A fitted model's guesses for real and hypothetical materials (not calculations).

BeAu in contact with 4H-SiC(0001); ML-r²SCAN with HSE06 band edges (remark: this method failed a lab check); barrier height ΦBn 1.59 eV
TiNi3 in contact with InP(001); ML-r²SCAN with HSE06 band edges (remark: this method failed a lab check); barrier height ΦBn 0.37 eV
IrSn in contact with InAlAs2(001); ML-r²SCAN with HSE06 band edges (remark: this method failed a lab check); barrier height ΦBn 0.59 eV
YCu5 in contact with InAlAs2(110); ML-r²SCAN with HSE06 band edges (remark: this method failed a lab check); barrier height ΦBn 0.35 eV
LaCu2 in contact with InAlAs2(001); ML-r²SCAN with HSE06 band edges (remark: this method failed a lab check); barrier height ΦBn 0.15 eV
Zr2Ag in contact with O-terminated diamond(001); ML-r²SCAN with HSE06 band edges (remark: this method failed a lab check); barrier height ΦBn 3.28 eV
InBi in contact with GaAs(110); ML-r²SCAN with HSE06 band edges (remark: this method failed a lab check); barrier height ΦBn 0.84 eV
Hf5Ga3 in contact with AlAs(001); ML-r²SCAN with HSE06 band edges (remark: this method failed a lab check); barrier height ΦBn 0.72 eV
HfMo2 in contact with Si(110), with segregated Au; ML-r²SCAN with HSE06 band edges (remark: this method failed a lab check); barrier height ΦBn 0.44 eV
Hf5Ga3 in contact with c-BN(110); ML-r²SCAN with HSE06 band edges (remark: this method failed a lab check); barrier height ΦBn 3.05 eV
Yb in contact with CdZnTe2(110); ML-r²SCAN with HSE06 band edges (remark: this method failed a lab check); barrier height ΦBn 0.05 eV
CuTe on GaN(000-1); ML-r²SCAN with HSE06 band edges (remark: this method failed a lab check); barrier height ΦBn 1.98 eV
NbGe2 in contact with diamond(111); ML-r²SCAN with HSE06 band edges (remark: this method failed a lab check); barrier height ΦBn 4.06 eV
LaIr5 in contact with 3C-SiC(001); ML-r²SCAN with HSE06 band edges (remark: this method failed a lab check); barrier height ΦBn 0.52 eV
Sc5Si3 in contact with β-Ga2O3(100); ML-r²SCAN with HSE06 band edges (remark: this method failed a lab check); barrier height ΦBn 0.03 eV
Nb2Se on GaAs(001); ML-r²SCAN with HSE06 band edges (remark: this method failed a lab check); barrier height ΦBn 0.70 eV